Within ML-r2SCAN+rVV10 with HSE06 band edges, the Ca₂N/1L-WSSe (S side down) contact (remark: this method failed a lab check) is found to have an electron Schottky barrier of 0.49 eV.

Within ML-r2SCAN+rVV10 with HSE06 band edges, the Pt(110)/1L-phosphorene contact (remark: this method failed a lab check) is found to have an electron Schottky barrier of 0.42 eV.

the HfSiS/1L-PdS₂ contact was studied in ML-r2SCAN+rVV10 with HSE06 band edges (remark: this method failed a lab check), where its electron Schottky barrier equals 0.76 eV.

the Mg(0001)/1L-SnO contact was studied in ML-r2SCAN+rVV10 with HSE06 band edges (remark: this method failed a lab check), where its electron Schottky barrier equals 1.48 eV.

Within ML-r2SCAN+rVV10 with HSE06 band edges, monolayer antimonene on NiAl(110) (remark: this method failed a lab check) is found to have an electron Schottky barrier of 0.67 eV.

Within ML-r2SCAN+rVV10 with HSE06 band edges, monolayer ZrNCl on ZrSiTe (remark: this method failed a lab check) is found to have an electron Schottky barrier of 0.34 eV.

monolayer GaTe on NbSe2 was studied in ML-r2SCAN+rVV10 with HSE06 band edges (remark: this method failed a lab check), where its electron Schottky barrier equals 1.68 eV.

Within ML-r2SCAN+rVV10 with HSE06 band edges, the Cu₃Au(111)/1L-MoSSe (Se side down) contact (remark: this method failed a lab check) is found to have an electron Schottky barrier of 0.76 eV.